TlNiHfSe3 (Cmcm)
functional: ML-r²SCAN
mean electron effective mass: 1.45 electron masses

CsPbTa6Cl18 (No. 163)
functional: ML-r²SCAN
mean electron effective mass: 13.8 electron masses

Y2MnNiRh2F16 (No. 15)
functional: ML-r²SCAN+U+rVV10
mean electron effective mass: 8.6 electron masses

GdHfPO6 (No. 102)
functional: ML-r²SCAN+U
mean electron effective mass: 5.5 electron masses

KTl3Pa2Te6 (No. 12)
functional: ML-r²SCAN+rVV10
mean electron effective mass: 12.0 electron masses

RbAuI6 (No. 2)
functional: ML-r²SCAN+rVV10
mean electron effective mass: 0.74 electron masses

PbZr3O7 (No. 11)
functional: ML-r²SCAN
mean electron effective mass: 1.37 electron masses

SrLi2CaAg2O4 (No. 4)
functional: ML-r²SCAN+rVV10
mean electron effective mass: 0.75 electron masses

CsK3As2O5 (No. 8)
functional: ML-r²SCAN
mean electron effective mass: 1.64 electron masses

Ca6VMoN7 (No. 15)
functional: ML-r²SCAN
mean electron effective mass: 2.21 electron masses

Er3Ga5O12 garnet
functional: ML-r²SCAN
mean electron effective mass: 0.34 electron masses

Pa5V5Fe6Cu4O40 (No. 2)
functional: ML-r²SCAN+U
mean electron effective mass: 10.9 electron masses

BaSc2Se4 (No. 62)
functional: ML-r²SCAN+rVV10
mean electron effective mass: 0.60 electron masses

K2AgAlO3 (No. 67)
functional: ML-r²SCAN
mean electron effective mass: 0.70 electron masses

Ba3Ag6Ir2W2Se16 (No. 62)
functional: ML-r²SCAN+rVV10
mean electron effective mass: 2.31 electron masses

Al2WRuO8 (No. 65)
functional: ML-r²SCAN
mean electron effective mass: 2.21 electron masses